Values estimated by a neural network for materials that may not exist (not simulated directly)

Q: What does ML-r²SCAN+rVV10 give for the NiAl(110)–single-layer MoS2 interface?
A: The unrelaxed work of separation is 0.82 J/m².

Task: estimate the ML-r²SCAN result for Tm4ZnInBSe2O8 (space group Pnma).
Answer: static dielectric constant 15.9

Task: estimate the ML-r²SCAN result for AlAu6Cu2(10-1) (space group C2/m, #12).
Answer: surface energy 1.04 J/m²

Task: estimate the ML-r²SCAN+rVV10 result for ordered Mg0.5Zn0.5Se (space group R3m, #160) (at 300 K).
Answer: isotopically pure lattice thermal conductivity 14.4 W/(m K)

Q: What does ML-r²SCAN with HSE06 band edges give for the InAs(110)/Ti2N interface (remark: this method failed a lab check)?
A: The electron barrier is -0.48 eV.

Task: estimate the ML-r²SCAN result for Bi2Li2Pt6Rh2Sm3 (space group Pbcm, #57).
Answer: plasma frequency 2.71 eV

Task: estimate the ML-RPBE result for AlGe5Hg3V2(112) (space group I4/mmm, #139).
Answer: adsorption energy of N by RPBE -0.09 eV

Task: estimate the ML-r²SCAN result for a-Ga2O3–SrO (80.2 mol% Ga2O3, 19.8 mol% SrO) (remark: a learned potential made the glass).
Answer: estimated gap with tail states 3.21 eV

Task: estimate the ML-r²SCAN+rVV10 result for Cmcm ScGe2(010) on P63/mmc Co(10-10) (remark: this method failed a lab check).
Answer: work of separation 3.73 J/m²

Q: What does ML-r²SCAN give for Mn15Co2Sb16 (space group Pmma)?
A: The bulk modulus is 59 GPa.

Q: What does ML-r²SCAN give for ordered Sr0.5Ca0.5Sn (space group Pmc21, #26)?
A: The bulk modulus is 37.6 GPa.

Q: What does ML-RPBE give for HfLaN2(10-14) (space group R-3m, #166)?
A: The adsorption energy of H by RPBE is -0.17 eV.